Ni13Si3 (P4, no. 75) by ML-GGA-PBEsol => phonon-limited resistivity at 300 K 28.1 μΩ cm
HfTe (Cccm, no. 66) by ML-PBEsol+SOC => phonon-limited resistivity at 300 K 63 μΩ cm
As2CaCo2 (I4/mmm, no. 139) by ML-PBEsol+SOC => phonon-limited resistivity at 300 K 25.0 μΩ cm
LiN7Ti6 (R-3, no. 148) by ML-PBEsol+SOC => phonon-limited resistivity at 300 K 31.4 μΩ cm
Ni3Pd9Ti4 (Amm2, no. 38) by ML-r²SCAN => phonon-limited resistivity at 300 K 31.4 μΩ cm
Mg3Al6Zn3Si5Ni (P6/mmm) by ML-r²SCAN => phonon-limited resistivity at 300 K 18.8 μΩ cm
GaPb7Pt8Sr7Tl (P63/mmc, no. 194) by ML-r²SCAN => phonon-limited resistivity at 300 K 72 μΩ cm
Cu3Hf4In2Nd (Ama2, no. 40) by ML-r²SCAN => phonon-limited resistivity at 300 K 90 μΩ cm